Surrogate-model predictions

With estimated r2SCAN+rVV10, we obtain for Pnma Co2Si(101) on Pm-3m HoRh(110) a work of interfacial separation of 3.63 J/m².
Calculations on Pm-3m NbRh3(100) on P-6m2 NbN(10-11) with estimated r2SCAN+rVV10 yield a work of interfacial separation of 4.6 J/m².
Calculations on a film of copper germanium telluride (010) (Imm2) on VFeSb(100) (F4̄3m) with estimated r2SCAN+rVV10 (remark: this method failed a lab check: work of separation) yield a work of interfacial separation of 1.33 J/m².
Calculations on a film of gold(100) (Fm3̄m) on titanium silicon carbide (0001) (P6₃/mmc) with estimated r2SCAN+rVV10 yield a work of interfacial separation of 4.44 J/m².
With estimated r2SCAN+rVV10, we obtain for a film of Ta₂AlC(0001) (P6₃/mmc) on holmium(101̄0) (P6₃/mmc) a work of interfacial separation of 3.64 J/m².
With estimated r2SCAN+rVV10, we obtain for a film of PdCu₃(110) (Pm3̄m) on calcium chloride (010) (Pnnm) (remark: this method failed a lab check: work of separation) a work of interfacial separation of 0.67 J/m².
With estimated r2SCAN+rVV10, we obtain for I-42m V3S(100) on I4/mmm TaNi2(001) a work of interfacial separation of 4.15 J/m².
With estimated r2SCAN+rVV10, we obtain for a film of molybdenum dioxide (010) (P2₁/c) on barium magnesium tungstate (111) (Fm3̄m) (remark: this method failed a lab check: work of separation) a work of interfacial separation of 1.04 J/m².
With estimated r2SCAN+rVV10, we obtain for a film of calcium(111) (Fm3̄m) on zirconium pentatelluride (010) (Cmcm) a work of interfacial separation of 1.94 J/m².
Calculations on cobalt aluminide (110) bonded to V-terminated vanadium aluminum carbide (0001) (211 MAX type) with estimated r2SCAN+rVV10 (remark: this method has passed no lab check, and failed one on pairs that react) yield a work of separation (WoS) of 4.88 J/m².
With estimated r2SCAN+rVV10, we obtain for Pm-3m BaNbO3(100) on P-43m Cu3VSe4(100) (remark: this method failed a lab check: work of separation) a work of interfacial separation of 1.53 J/m².
Calculations on a film of bismuth oxychloride (001) (P4/nmm) on bismuth indate (100) (Pna2₁) with estimated r2SCAN+rVV10 yield a work of interfacial separation of 0.34 J/m².
Calculations on P4/nmm SrHBr(001) on I41/amd ScPO4(110) with estimated r2SCAN+rVV10 yield a work of interfacial separation of 0.27 J/m².
With estimated r2SCAN+rVV10, we obtain for a film of silver(111) (Fm3̄m) on barium hexafluorotitanate (101̄0) (R3̄m) (remark: this method failed a lab check: work of separation) a work of interfacial separation of 0.27 J/m².
With estimated r2SCAN+rVV10, we obtain for Pnnm CrB4(001) on P63/mmc MoTe2(0001) (remark: this method failed a lab check: work of separation) a work of interfacial separation of 0.91 J/m².
With estimated r2SCAN+rVV10, we obtain for platinum(111) bonded to molybdenum disilicide (001) (molybdenum disilicide type) (remark: this method has passed no lab check, and failed one on pairs that react) a work of separation (WoS) of 4.86 J/m².